Formula & Theory & Remark & ΔEc (insulator relative to the semiconductor) [eV] \\
\hline
interface between amorphous Pr₀.₉Be₀.₁O₁.₄₅ and GaN & ML-r²SCAN with hybrid band edges & a learned potential made the glass; this method failed a lab check; 4f levels left out & 1.5 \\
amorphous La0.6Nb0.4O1.9 on monolayer MoS2 & ML-r²SCAN with hybrid band edges & a learned potential made the glass; this method failed a lab check & 2.8 \\
interface between amorphous Nd₂Si₂O₇ and 1L WSe₂ & ML-r²SCAN with hybrid band edges & a learned potential made the glass; this method failed a lab check; 4f levels left out & 2.4 \\
interface between amorphous Ga₂Ti₂O₇ and SiGe & ML-r²SCAN with hybrid band edges & a learned potential made the glass; this method failed a lab check & 0.7 \\
amorphous Hf2Nd2O7 on InGaAs2 & ML-r²SCAN with hybrid band edges & a learned potential made the glass; this method failed a lab check; 4f levels left out & 2.8 \\
amorphous Al1O0.6N0.6 on 4H-SiC & ML-r²SCAN with hybrid band edges & a learned potential made the glass; this method failed a lab check & 0.4 \\
amorphous Ba0.8La0.2O1.1 on monolayer WSe2 & ML-r²SCAN with hybrid band edges & a learned potential made the glass; this method failed a lab check & 2.4 \\
interface between amorphous Si₀.₉Sr₀.₁O₁.₉ and GaSb & ML-r²SCAN with hybrid band edges & a learned potential made the glass; this method failed a lab check & 3.4 \\
interface between amorphous Ti₀.₉Zr₀.₁O₁.₇₁N₀.₁₉ and GaN & ML-r²SCAN with hybrid band edges & a learned potential made the glass; this method failed a lab check & 0.4 \\
interface between amorphous P₀.₈Zr₀.₂O₂.₄ and GaN & ML-r²SCAN with hybrid band edges & a learned potential made the glass; this method failed a lab check & 4.1 \\
interface between amorphous Lu₀.₅Ti₀.₅O₁.₅N₀.₁₇ and 1L WSe₂ & ML-r²SCAN with hybrid band edges & a learned potential made the glass; this method failed a lab check & 1.0 \\
interface between amorphous Tm₀.₇Ca₀.₃O₁.₃₅ and 4H-SiC & ML-r²SCAN with hybrid band edges & a learned potential made the glass; this method failed a lab check; 4f levels left out & -0.2 \\
amorphous Zr0.7P0.3O2.15 on GaN & ML-r²SCAN with hybrid band edges & a learned potential made the glass; this method failed a lab check & 2.2 \\
interface between amorphous Si₀.₉Er₀.₁O₁.₉₅ and GaN & ML-r²SCAN with hybrid band edges & a learned potential made the glass; this method failed a lab check; 4f levels left out & 3.8 \\
amorphous Al2Si2O7 on Ge7Sn & ML-r²SCAN with hybrid band edges & a learned potential made the glass; this method failed a lab check & 4.1 \\
interface between amorphous Nb₂Si₂O₉ and GaN & ML-r²SCAN with hybrid band edges & a learned potential made the glass; this method failed a lab check & 1.4 \\
interface between amorphous La₀.₈Ti₀.₂O₁.₆ and Ge & ML-r²SCAN with hybrid band edges & a learned potential made the glass; this method failed a lab check & 2.8 \\
interface between amorphous Al₀.₆Sn₀.₄O₁.₂₄N₀.₃₁ and 1L MoTe₂ & ML-r²SCAN with hybrid band edges & a learned potential made the glass; this method failed a lab check & -0.2 \\
amorphous Y0.7Ge0.3O1.65 on monolayer MoSe2 & ML-r²SCAN with hybrid band edges & a learned potential made the glass; this method failed a lab check & 2.3 \\
interface between amorphous Ti₀.₈Ga₀.₂O₁.₉ and InGaP₂ & ML-r²SCAN with hybrid band edges & a learned potential made the glass; this method failed a lab check & 0.7 \\
amorphous Tm2O3 on InP & ML-r²SCAN with hybrid band edges & a learned potential made the glass; this method failed a lab check; 4f levels left out & 2.3 \\
interface between amorphous Al₀.₅B₀.₅O₁.₂₉N₀.₁₄ and 1L WS₂ & ML-r²SCAN with hybrid band edges & a learned potential made the glass; this method failed a lab check & 2.3 \\
amorphous Ga0.6Ta0.4O1.9 on 4H-SiC & ML-r²SCAN with hybrid band edges & a learned potential made the glass; this method failed a lab check & 0.3 \\
interface between amorphous Lu₀.₇In₀.₃O₁.₅ and GaN & ML-r²SCAN with hybrid band edges & a learned potential made the glass; this method failed a lab check & -0.1 \\